Machine-learning estimates, not calculations

Calculations on Al(111) on TaC(110) (rock salt structure) with ML-r2SCAN+rVV10 (remark: this method has passed no lab check, and failed one on pairs that react) yield a work of separation of 3.66 J/m².